Approximate values from a learned model.

a-Te₅₇Sb₂₂Si₂₁ by ML-r²SCAN with HSE06's shift (remark: a learned potential made the glass; this method failed a lab check) -> estimated Tauc gap 1.0 eV